Estimates from a network trained on simulations for real and hypothetical materials (not first-principles results)

| formula | space group | system | theory | remark | result |
|---|---|---|---|---|---|
| melt-quenched amorphous Sb$_{21}$P$_{17}$Ag$_{14}$Te$_{48}$ | - | - | ML-r2SCAN | a learned potential made the glass | DC dielectric constant 36.8 |
| AlBiO4 | P21/c | (110) surface | ML-r2SCAN+U | - | ionisation energy 7.67 eV |
| orthorhombic BOsTi | #63 | (132) facet | ML-r2SCAN | - | E$_{vac}$ − E$_{F}$ 4.52 eV |
| a-Ti$_{70}$Fe$_{13}$Pb$_{11}$Cu$_{6}$ | - | - | ML-r2SCAN | a learned potential made the glass | mass density (ρ) 6.29 g/cc |
| cubic AlPSc | #216 | - | ML-r2SCAN | - | shear modulus μ 29.0 GPa |
| tetragonal AuNb$_{4}$Ta$_{4}$ | #139 | neutral Nb vacancy, μ_Nb at the Nb-rich limit | ML-r2SCAN | - | energy of formation 2.83 eV |
| KTa0.75Nb0.25O3/BaTi0.75Ge0.25O3 on BaSnO3(001) | - | - | an ML model of a dielectric-dependent hybrid+SOC | this method failed a lab check | valence band discontinuity ΔE$_{v}$ (positive if higher in KTa$_{0.75}$Nb$_{0.25}$O$_{3}$) -0.09 eV |
| strontium hafnate/Sr$_{0.5}$Ca$_{0.5}$ZrO$_{3}$ on Sr$_{0.5}$Ca$_{0.5}$ZrO$_{3}$(001) | - | - | an ML model of a dielectric-dependent hybrid+SOC | this method failed a lab check | conduction band discontinuity ΔE$_{c}$ (positive if higher in Sr$_{0.5}$Ca$_{0.5}$ZrO$_{3}$) -0.39 eV |